monolayer BiOCl on Mo(111); ML-r2SCAN+rVV10 with HSE06 band edges (remark: this method failed a lab check); n-type SBH -0.55 eV
Pb(100)/1L TiS3; ML-r2SCAN+rVV10 with HSE06 band edges (remark: this method failed a lab check); n-type SBH 0.20 eV